formula & symmetry & method & γ$_{surf}$ [J/m2] \\
\hline
cubic Cu$_{4}$HfTe$_{4}$ (111) surface & P$\bar{4}$3m & ML-r2SCAN+rVV10 & 0.68 \\